Machine-learning estimates, not calculations

Within estimated HSE06, a pair made of the lithium interstitial and carbon incorporated on the silicon sublattice (Li$_{i}$–C$_{Si}$) in α-quartz SiO$_{2}$ in No. 154 is found to have a binding energy (neutral pair from neutral constituents, energy released on pairing) of 1.89 eV.

A pair made of the lithium interstitial and nitrogen incorporated on the oxygen sublattice (Li$_{i}$–N$_{O}$) in rutile GeO$_{2}$ was studied in ML-predicted HSE06, where its binding energy ((N$_{O}$–Li$_{i}$)$^{••••••}$ from N$_{O}^{•••••}$ + Li$_{i}^{•}$, energy released on pairing) equals -1.09 eV.

Within ML-HSE06, Sc on Hf's site next to Si on Hf's site in monoclinic HfO2 in P21/c is found to have a binding energy ((Sc$_{Hf}$–Si$_{Hf}$)$^{••}$ from Sc$_{Hf}^{•}$ + Si$_{Hf}^{•}$, energy released on pairing) of 0.48 eV.

Within ML-predicted HSE06, a pair made of the lithium interstitial and the iron interstitial (Li$_{i}$–Fe$_{i}$) in cubic diamond (C) is found to have a binding energy (neutral pair from neutral constituents, energy released on pairing) of 2.54 eV.

Within estimated HSE06, a pair made of tin incorporated on the magnesium sublattice and gallium incorporated on the magnesium sublattice (Sn$_{Mg}$–Ga$_{Mg}$) in MgO is found to have a binding energy ((Ga$_{Mg}$–Sn$_{Mg}$)$^{•}$ from Ga$_{Mg}^{•}$ + Sn$_{Mg}^{×}$, energy released on pairing) of 0.21 eV.

A pair made of titanium incorporated on the boron sublattice and carbon incorporated on the nitrogen sublattice (Ti$_{B}$–C$_{N}$) in BN in No. 216 was studied in estimated HSE06, where its binding energy ((C$_{N}$–Ti$_{B}$)$^{×}$ from C$_{N}$′ + Ti$_{B}^{•}$, energy released on pairing) equals 1.04 eV.

Within surrogate HSE06, a pair made of the nickel interstitial and chlorine incorporated on the oxygen sublattice (Ni$_{i}$–Cl$_{O}$) in wurtzite BeO in No. 186 is found to have a binding energy (n-type limit, E$_{F}$ = E$_{c}$, energy released on pairing) of 0.7 eV.

A pair made of the beryllium interstitial and strontium incorporated on the gallium sublattice (Be$_{i}$–Sr$_{Ga}$) in GaN was studied in ML-predicted HSE06, where its binding energy (neutral pair from neutral constituents, energy released on pairing) equals 4.1 eV.

A pair made of a missing carbon atom and phosphorus incorporated on the silicon sublattice (V$_{C}$–P$_{Si}$) in 3C-SiC in No. 216 was studied in ML-HSE06 (remark: shallow levels aren't counted), where its charge-state transition level (1+/2+) referenced to the VBM equals 1.04 eV.

A pair made of the chlorine interstitial and sodium incorporated on the tin sublattice (Cl$_{i}$–Na$_{Sn}$) in romarchite (SnO) was studied in ML-estimated HSE06, where its binding energy ((Na$_{Sn}$–Cl$_{i}$)$^{×}$ from Na$_{Sn}$′ + Cl$_{i}^{•}$, energy released on pairing) equals 0.82 eV.

A pair made of sulfur incorporated on the nitrogen sublattice and hafnium incorporated on the silicon sublattice (S$_{N}$–Hf$_{Si}$) in beta-Si$_{3}$N$_{4}$ in No. 176 was studied in estimated HSE06 (remark: shallow levels aren't counted), where its charge-state transition level (1-/0) referenced to the VBM equals 4.05 eV.

Within ML-predicted HSE06, a pair made of the nickel interstitial and tantalum incorporated on the tin sublattice (Ni$_{i}$–Ta$_{Sn}$) in rutile SnO$_{2}$ (remark: shallow levels aren't counted) is found to have a charge-state transition level (1+/2+) referenced to the VBM of 2.06 eV.